Machine-learning estimates, not calculations

surrogate r2SCAN+rVV10 run on Ti(10-10)/PbCl2(001) junction (remark: this method failed a lab check: work of separation) finished: work of separation (WoS) = 1.84 J m⁻²
surrogate r2SCAN+rVV10 run on P21/c MoO2(100) on Fddd TiSi2(010) finished: work of separation (WoS) = 1.78 J m⁻²
surrogate r2SCAN+rVV10 run on Fe4N(100)/KMgH3(100) junction (remark: this method failed a lab check: work of separation) finished: work of separation (WoS) = 0.54 J m⁻²
surrogate r2SCAN+rVV10 run on Pmmn RuB2(001) on Pnma IrSi(010) finished: work of separation (WoS) = 3.64 J m⁻²
surrogate r2SCAN+rVV10 run on Nb(110) in contact with W-terminated W2B(001) (remark: this method has passed no lab check, and failed one on pairs that react) finished: interfacial cleavage energy = 5.7 J m⁻²
surrogate r2SCAN+rVV10 run on BaNb7O9(001)/Cu2ZnSnSe4(100) junction (remark: this method failed a lab check: work of separation) finished: work of separation (WoS) = 1.13 J m⁻²
surrogate r2SCAN+rVV10 run on Mg3Sb2(0001)/ScF3(110) junction finished: work of separation (WoS) = 0.74 J m⁻²
surrogate r2SCAN+rVV10 run on Ta4AlC3(0001)/Ir2Si(100) junction finished: work of separation (WoS) = 5.59 J m⁻²
surrogate r2SCAN+rVV10 run on P63mc Ru7B3(0001) on Pm-3m LuMg(100) finished: work of separation (WoS) = 4.45 J m⁻²
surrogate r2SCAN+rVV10 run on LaSb(100)/triclinic HfZrO4(001) [baddeleyite (001)] junction (remark: this method failed a lab check: work of separation) finished: work of separation (WoS) = 0.94 J m⁻²
surrogate r2SCAN+rVV10 run on CsICl2(12-32)/Bi2O2Te(103) junction finished: work of separation (WoS) = 0.34 J m⁻²
surrogate r2SCAN+rVV10 run on In(101) on PbF2(111) (fluorite structure) (remark: this method failed a lab check: a work of adhesion's change between two substrates) finished: interfacial cleavage energy = 0.46 J m⁻²
surrogate r2SCAN+rVV10 run on V(110) in contact with V2C(110) (remark: this method has passed no lab check, and failed one on pairs that react) finished: interfacial cleavage energy = 4.95 J m⁻²
surrogate r2SCAN+rVV10 run on ZrRu(110)/KMgH3(110) junction (remark: this method failed a lab check: work of separation) finished: work of separation (WoS) = 1.95 J m⁻²
surrogate r2SCAN+rVV10 run on Mo2GaC(0001)/Li3As(0001) junction (remark: this method failed a lab check: work of separation) finished: work of separation (WoS) = 1.59 J m⁻²
surrogate r2SCAN+rVV10 run on P-6m2 MoP(10-10) on Pm-3m LiTl(100) finished: work of separation (WoS) = 1.97 J m⁻²
surrogate r2SCAN+rVV10 run on P6/mmm TiB2(10-12) on Fm-3m PbSe(100) (remark: this method failed a lab check: work of separation) finished: work of separation (WoS) = 2.3 J m⁻²
surrogate r2SCAN+rVV10 run on Pm-3m ScPt(111) on P4/nmm Ta2Se(001) finished: work of separation (WoS) = 1.16 J m⁻²
surrogate r2SCAN+rVV10 run on Im-3m Nb(100) on I4/mmm Hf3Te2(001) finished: work of separation (WoS) = 1.6 J m⁻²
surrogate r2SCAN+rVV10 run on Pm-3m ThTe(100) on R-3m NaYS2(0001) (remark: this method failed a lab check: work of separation) finished: work of separation (WoS) = 0.72 J m⁻²
surrogate r2SCAN+rVV10 run on Al(100)/Rh(100) junction finished: work of separation (WoS) = 5.74 J m⁻²
surrogate r2SCAN+rVV10 run on C2/m Hf2Te(001) on Fm-3m CoSi2(111) finished: work of separation (WoS) = 1.53 J m⁻²
surrogate r2SCAN+rVV10 run on Rh(111)/InP(110) junction (remark: this method failed a lab check: work of separation) finished: work of separation (WoS) = 3.03 J m⁻²
surrogate r2SCAN+rVV10 run on Cu3Au(111) on Al2O3(01−12) (corundum structure) (remark: this method failed a lab check: a work of adhesion's change between two substrates) finished: interfacial cleavage energy = 1.23 J m⁻²
surrogate r2SCAN+rVV10 run on β-Co(110)/HfW2(110) junction finished: work of separation (WoS) = 5.13 J m⁻²
surrogate r2SCAN+rVV10 run on Ti2GaN(10-11)/MgSe(100) junction (remark: this method failed a lab check: work of separation) finished: work of separation (WoS) = 1.01 J m⁻²
surrogate r2SCAN+rVV10 run on WS2(0001)/hexagonal GaN(0001)B junction finished: work of separation (WoS) = 0.46 J m⁻²
surrogate r2SCAN+rVV10 run on TiAl(101) on NaTaO3(010) (orthorhombic perovskite structure) (remark: this method failed a lab check: a work of adhesion's change between two substrates) finished: interfacial cleavage energy = 0.96 J m⁻²
surrogate r2SCAN+rVV10 run on RuAl(110)/CuAl2(110) junction finished: work of separation (WoS) = 3.82 J m⁻²
surrogate r2SCAN+rVV10 run on TaS2(0001)/Na(100) junction finished: work of separation (WoS) = 1.55 J m⁻²
surrogate r2SCAN+rVV10 run on Pm-3n Nb3Au(100) on Fm-3m CaF2(110) (remark: this method failed a lab check: work of separation) finished: work of separation (WoS) = 1.11 J m⁻²
surrogate r2SCAN+rVV10 run on PtIn2(111)/NdHg(111) junction finished: work of separation (WoS) = 2.1 J m⁻²